1. Co4 Ni5 Pt6 V5 (C2/m, monoclinic): ML-r2SCAN, from the Fermi surface average unscreened plasma frequency 2.53 eV
2. CrN(100) [Fm-3m] on Sr3P2O8(01-12) [R-3m]: ML-r2SCAN+rVV10 with HSE06 band edges ΔEv (film relative to the substrate) 3.35 eV
3. PdGa5/CdTe(110) Schottky junction: ML-DFT (r2SCAN) interfacial energy γ 0.42 J m-2
4. amorphous La43Se40Sr17 oxide: an ML model of a learned potential mass density (ρ) 4.90 g/cm3
5. Cd1 Mg2 S4 Zn1 (I-42m, tetragonal), Li-on-Cd substitution (LiCd): ML-r2SCAN with HSE06 band edges (remark: further charges may be stable) (-1/0) thermodynamic transition level above the valence band edge 0.86 eV
6. Mo3 Ni3 Sc1 Ta2 (Cm, monoclinic): ML-DFT (r2SCAN) predicted Eg 0.00 eV
7. non-crystalline La29N46H25 (2.062 g/cc): ML-r2SCAN+rVV10 (remark: a learned potential made the glass) Young's modulus E 73 GPa
8. AlGaP (Al fraction 0.5625)/AlAsP (P fraction 0.4375) interface grown on AlP(001): ML-HSE06 + spin-orbit coupling (remark: this method failed a lab check) ΔEv (first layer relative to the second layer) -0.17 eV
9. non-crystalline Si0.96In0.04O0.238N1.161: ML-DFT (r2SCAN) (remark: a learned potential made the glass) static dielectric constant ε0 8.3
10. Ge1 Mg2 P4 Sn1 (Pmn21, orthorhombic), Ge–Sn exchange defect, charge: 0: ML-DFT (r2SCAN) E_f (close antisite pair) 0.11 eV
11. Ta5As3 (I4/mcm), (101) surface: ML-DFT (r2SCAN) work function Φ 4.11 eV
12. non-crystalline Ge20As28Te52: ML-DFT (r2SCAN) (remark: a learned potential made the glass) static dielectric constant ε0 21.8
13. Cs3HSe2O8 phase III: ML-DFT (r2SCAN) modulus of rigidity 10.0 GPa
14. NiSb/H-terminated diamond(110) Schottky junction: ML-DFT (r2SCAN) interfacial energy γ -0.12 J m-2
15. Ge1 S8 V4 (I-4m2, tetragonal): ML-DFT (r2SCAN) bulk elastic modulus 66 GPa
16. Ga9 Ho3 Pt2 (P3m1, trigonal), neutral Ga monovacancy (VGa), Ga-rich growth conditions: ML-DFT (r2SCAN) E_f 0.72 eV
17. amorphous Al60Zr40 oxide: ML-r2SCAN+rVV10 (remark: a learned potential made the glass) formation energy relative to the pure elements -3.41 eV per atom
18. a-Ta85Ga5B10: ML-DFT (r2SCAN) (remark: a learned potential made the glass; the modulus is about 15% above a fully relaxed glass's) Young's modulus E 160 GPa
19. Ir1 Ru7 Se16 (Immm, orthorhombic), Se vacancy hopping, path: the easiest: ML-r2SCAN on a learned potential's paths activation energy for migration 1.67 eV
20. Ag3 Au2 Pd3 (Immm, orthorhombic): ML-DFT (r2SCAN) ΔEf -0.10 eV per atom
21. NaMn5Ge3Ir14 (R3m), (11-20) surface: ML-RPBE ΔE_H (RPBE) -0.65 eV
22. ScAl3(111) [Pm-3m]/GeS2(001) [P21/c] contact: ML-r2SCAN+rVV10 with HSE06 band edges (remark: this method failed a lab check) ΦBn 1.23 eV
23. Al4 Au15 Ba2 Sn6 Yb2 (R-3m, rhombohedral): ML-DFT (r2SCAN) Drude plasma energy ħΩ_p 3.10 eV
24. Cl10 Cr2 Rb3 Tl1 (R3m, rhombohedral): ML-hybrid DFT (HSE06) predicted Eg 2.66 eV
25. K1 Mg4 S2 Se4 Y1 (P-3m1, trigonal): ML-DFT (r2SCAN) bulk elastic modulus 44.6 GPa
26. (102)-oriented Al1 Ga7 P16 Si4 Zn4 surface (Pc, monoclinic): an ML model of the study of adsorption in HSE06 (starting from r2SCAN+rVV10's structures) HSE06-calculated hydrogen adsorption energy ΔE_H -0.19 eV
27. non-crystalline (SiO2)0.82(TiO2)0.18: an ML model of a learned potential mass density (ρ) 2.32 g/cm3
28. Ag2 B2 Ru1 (Pnnm, orthorhombic): ML-DFT (r2SCAN) bulk elastic modulus 168 GPa
29. non-crystalline Ge35As33Sb18Te14: ML-r2SCAN+rVV10 (remark: a learned potential made the glass) formation energy relative to the pure elements 0.11 eV per atom
30. WSi2(001) [I4/mmm]/SiSe2(110) [Ibam] contact: ML-r2SCAN+rVV10 with HSE06 band edges (remark: this method failed a lab check) ΦBn 0.48 eV
31. MgB2 on AlSb(001): ML-r2SCAN with HSE06 band edges (remark: this method failed a lab check) ΦBn 0.79 eV
32. As3 Mn2 Ni1 Rb2 V1 (R3m, rhombohedral): ML-DFT (r2SCAN) bulk elastic modulus 39.1 GPa